Properties predicted by machine learning for materials that may not exist (not calculations):

When a (100)-oriented Ta7W surface (Fm-3m) is calculated with ML-RPBE, the energy of oxygen adsorption with the revised Perdew–Burke–Ernzerhof (RPBE) functional is -2.4 eV.